Sc3InN (No. 221), V_N^{×}, N-rich | ML-DFT-r2SCAN | formation energy before geometry optimization 5.4 eV
SnNbO2 (C2/m), neutral Nb vacancy, Nb-rich | ML-r2SCAN+U | formation energy before geometry optimization 6.2 eV
Al2Si2O7 (No. 12), V_O^{×}, O-rich | ML-DFT-r2SCAN | formation energy before geometry optimization 6.8 eV
indium arsenide (InAs) (No. 186), V_In^{×}, In-rich | ML-DFT-r2SCAN | formation energy before geometry optimization 4.19 eV
Sr3CrN3 (No. 176), V_Sr^{×}, Sr-rich | ML-DFT-r2SCAN | formation energy before geometry optimization 3.21 eV
InSnSe3 (No. 162), V_In^{×}, In-rich | ML-r2SCAN+rVV10 | formation energy before geometry optimization 4.45 eV
Hf2CSb (P63/mmc), neutral C vacancy, C-rich | ML-DFT-r2SCAN | formation energy before geometry optimization 3.02 eV
CaPb3Ir4O12 (No. 204), V_Pb^{×}, Pb-rich | ML-DFT-r2SCAN | formation energy before geometry optimization 2.35 eV
LaCo2Ge2 (No. 164), V_La^{×}, La-rich | ML-DFT-r2SCAN | formation energy before geometry optimization 4.15 eV
HoRh2As2 (No. 129), V_Rh^{×}, Rh-rich | ML-DFT-r2SCAN | formation energy before geometry optimization 1.15 eV
Ag2CdSiTe4 (Pmn21), neutral Te vacancy, Te-rich | ML-DFT-r2SCAN | formation energy before geometry optimization 2.93 eV
Sc2AlIn (P4/mmm), neutral Sc vacancy, Sc-rich | ML-DFT-r2SCAN | formation energy before geometry optimization 1.89 eV